Estimated by a model fitted to DFT

film of Pt$_{3}$Si(10$\bar{1}$) on hexagonal La(0001)
functional: estimated r2SCAN+rVV10
ideal work of separation: 3.94 J m⁻²

P63/mmc Ru(10-11) on Pm-3m Ca3PN(100)
functional: estimated r2SCAN+rVV10
remark: this method failed a lab check: work of separation
ideal work of separation: 2.14 J m⁻²

film of Ti$_{3}$AlC(100) on PtSn(10$\bar{1}$1)
functional: estimated r2SCAN+rVV10
ideal work of separation: 3.68 J m⁻²

film of Ag$_{2}$SiS$_{3}$(10$\bar{1}$) on SrY$_{2}$O$_{4}$(100)
functional: estimated r2SCAN+rVV10
ideal work of separation: 0.78 J m⁻²

film of CaIn$_{2}$P$_{2}$(0001) on BeS(111)B
functional: estimated r2SCAN+rVV10
ideal work of separation: 0.87 J m⁻²

film of Mg$_{2}$GeO$_{4}$(110) on HgCdTe$_{2}$(100) [zincblende (110)]
functional: estimated r2SCAN+rVV10
ideal work of separation: 0.56 J m⁻²

film of NaErS$_{2}$(10$\bar{1}$1) on Na$_{2}$O(111)
functional: estimated r2SCAN+rVV10
ideal work of separation: 0.59 J m⁻²

film of Cu$_{3}$Al(001) on AgScO$_{2}$(0001)
functional: estimated r2SCAN+rVV10
remark: this method failed a lab check: work of separation
ideal work of separation: 2.13 J m⁻²

I41md NbAs(101) on Fm-3m Tl2PtCl6(111)
functional: estimated r2SCAN+rVV10
remark: this method failed a lab check: work of separation
ideal work of separation: 1.07 J m⁻²

Pm-3m AuZn(110) on P4/nmm BiOI(001)
functional: estimated r2SCAN+rVV10
remark: this method failed a lab check: work of separation
ideal work of separation: 0.35 J m⁻²

film of Pt$_{3}$Te$_{4}$(0001) on YGa$_{2}$(10$\bar{1}$1)
functional: estimated r2SCAN+rVV10
ideal work of separation: 1.01 J m⁻²

film of CuS(0001) on Na$_{3}$P(10$\bar{1}$0)
functional: estimated r2SCAN+rVV10
remark: this method failed a lab check: work of separation
ideal work of separation: 0.84 J m⁻²

film of LaCu$_{2}$(10$\bar{1}$1) on IrF$_{3}$(10$\bar{1}$4)
functional: estimated r2SCAN+rVV10
remark: this method failed a lab check: work of separation
ideal work of separation: 3.8 J m⁻²

film of PdTe(10$\bar{1}$0) on BiOBr(001)
functional: estimated r2SCAN+rVV10
remark: this method failed a lab check: work of separation
ideal work of separation: 0.18 J m⁻²

film of Rh$_{2}$P(100) on hexagonal Si$_{3}$N$_{4}$(10$\bar{1}$0)
functional: estimated r2SCAN+rVV10
remark: this method failed a lab check: work of separation
ideal work of separation: 3.31 J m⁻²

film of CaO(100) on HgCdTe$_{2}$(100) [zincblende (110)]
functional: estimated r2SCAN+rVV10
ideal work of separation: 0.36 J m⁻²

P63/mmc Nb4AlC3(0001) on P63mc BeO(10-10)
functional: estimated r2SCAN+rVV10
remark: this method failed a lab check: work of separation
ideal work of separation: 1.36 J m⁻²

Ag(001) on a Mo-terminated SrMoO$_{3}$(001) (cubic perovskite type) substrate
functional: estimated r2SCAN+rVV10
remark: this method has passed no lab check, and failed one on pairs that react
ideal work of separation: 1.27 J m⁻²

La(111) on a TaSi$_{2}$(0001) (C40 type) substrate
functional: estimated r2SCAN+rVV10
remark: this method has passed no lab check, and failed one on pairs that react
ideal work of separation: 3 J m⁻²

RuAl(110) on Mo-ended Mo3Si(110) (A15 structure)
functional: estimated r2SCAN+rVV10
remark: this method has passed no lab check, and failed one on pairs that react
ideal work of separation: 4.39 J m⁻²

F-43m CdS(100) on Immm Li2PdO2(001)
functional: estimated r2SCAN+rVV10
ideal work of separation: 0.65 J m⁻²

R-3m KNdTe2(10-14) on R-3c AlF3(01-12)
functional: estimated r2SCAN+rVV10
ideal work of separation: 0.67 J m⁻²

Zr(0001) on B-ended ScB2(0001) (aluminium diboride structure)
functional: estimated r2SCAN+rVV10
remark: this method has passed no lab check, and failed one on pairs that react
ideal work of separation: 7.86 J m⁻²

film of Ga(001) on hexagonal BN(0001)
functional: estimated r2SCAN+rVV10
remark: this method failed a lab check: work of separation
ideal work of separation: 0.37 J m⁻²

film of cubic TaN(100) on CsPbCl$_{3}$(100)
functional: estimated r2SCAN+rVV10
remark: this method failed a lab check: work of separation
ideal work of separation: 0.79 J m⁻²

CoAl(110) on Si-ended RuSi(111) (caesium chloride structure)
functional: estimated r2SCAN+rVV10
remark: this method has passed no lab check, and failed one on pairs that react
ideal work of separation: 3.5 J m⁻²

film of Li$_{2}$AgSb(110) on polar orthorhombic ZrO$_{2}$(100)
functional: estimated r2SCAN+rVV10
ideal work of separation: 0.9 J m⁻²

film of LaCu$_{2}$(10$\bar{1}$0) on Li(110)
functional: estimated r2SCAN+rVV10
ideal work of separation: 1.9 J m⁻²

film of NaCl(100) on ZnGeP$_{2}$(100)
functional: estimated r2SCAN+rVV10
ideal work of separation: 0.24 J m⁻²

film of Co$_{2}$Al$_{9}$(001) on HfGe$_{2}$(010)
functional: estimated r2SCAN+rVV10
ideal work of separation: 3.17 J m⁻²

film of TaB$_{2}$(10$\bar{1}$2) on AlP(110)
functional: estimated r2SCAN+rVV10
remark: this method failed a lab check: work of separation
ideal work of separation: 2.07 J m⁻²

orthorhombic Ta5B6(010) on tetragonal K2PtCl4(001)
functional: estimated r2SCAN+rVV10
remark: this method failed a lab check: work of separation
ideal work of separation: 0.34 J m⁻²